Learned estimates of DFT results for materials that may not exist (not first-principles results):

ML-r²SCAN+rVV10 run on amorphous Ti43Zr41Al16 oxide (remark: a learned potential made the glass) finished: E-modulus = 135 GPa
ML-r²SCAN run on Ho2SiO5 [P2_1/c] finished: bulk modulus K = 140 GPa
an ML model of a dielectric-dependent hybrid + spin-orbit coupling run on BaTi0.25Zr0.75O3/SrSn0.5Zr0.5O3 interface grown on SrTiO3(001) (remark: this method failed a lab check) finished: conduction band offset ΔE_c (positive if lower in BaZr0.75Ti0.25O3) = 2.12 eV
ML-r²SCAN run on V12CrGe3 (vanadium chromium germanide) [Pmmm] finished: ΔH_f = -0.28 eV per atom
ML-r²SCAN run on Pu4Al5Br2 (plutonium aluminum bromide) [Cmmm] finished: free-carrier plasma frequency = 1.38 eV
ML-r²SCAN+U run on ZnMnGaO4 (zinc manganese gallium oxide) [C2/c] (remark: without LO-TO splitting) finished: ω_max(Γ) = 680 cm-1
ML-r²SCAN run on NbRu2 intermetallic [Immm] finished: ΔH_f = -0.13 eV per atom
ML-r²SCAN+rVV10 run on Fm-3m lithium fluoride (100)/Pmn2_1 Cu2MgSiSe4(010) (remark: this method failed a lab check) finished: ideal work of separation = 0.24 J/m²
ML-HSE06 run on AlAsO4 [I-4] finished: optical permittivity ε_opt = 2.23
ML-r²SCAN run on Cs4GaAg3F12 (cesium gallium silver fluoride) [Im-3m] finished: ΔH_f = -2.37 eV per atom
ML-r²SCAN run on Ti3Ni2 intermetallic [I4/mmm], (105) surface plane finished: E_vac − E_F = 4.09 eV
ML-r²SCAN+rVV10 run on non-crystalline (Al2O3)0.323(SiO2)0.406(La2O3)0.18(HfO2)0.09 (remark: a learned potential made the glass) finished: density = 4.25 g cm⁻³
ML-r²SCAN+rVV10 run on CuZn10InS12 (copper zinc indium sulfide) [P31m], at 300 K finished: lattice contribution to thermal conductivity in the isotopically pure limit = 11.3 W/m·K
ML-HSE06 run on C13H11ClN2O2 [P-1] finished: estimated band gap E_g = 3.52 eV
ML-r²SCAN with hybrid band edges run on a-Sn0.8Zr0.2O2/silicon gate stack (remark: a learned potential made the glass; this method failed a lab check) finished: conduction-band offset ΔE_c (Sn0.8Zr0.2O2 relative to Si) = -0.92 eV
ML-r²SCAN+U run on LuCuO3 (lutetium copper oxide) [P-1] finished: estimated band gap E_g = 0.60 eV